Estimates, from a fitted model

For each compound: ML-estimated elastic stiffness c_13 [gigapascals]; ML-estimated Debye temperature Θ_D [kelvin]; ML-estimated bulk modulus [GPa]; ML-estimated formation energy [eV/atom]
TiGe$_{0.0985}$B$_{1.8715}$ | 96, 1096, 238, -1.02
KSBrO$_{4}$ | 11.2, 233, 18.2, -1.43
EuBa(CO$_{3}$)$_{2}$ | 44.7, 330, 63, -2.52
AgLiSO$_{4}$ | 43.8, 307, 52, -1.58
GeO | 10.7, 380, 39.6, -1.41
antimony nitride (SbN) | 33.4, 305, 51, 0.20
Ta5SiB2 | 155, 439, 258, -0.68
Mg$_{0.25}$Fe$_{0.75}$ | 72, 395, 104, 0.04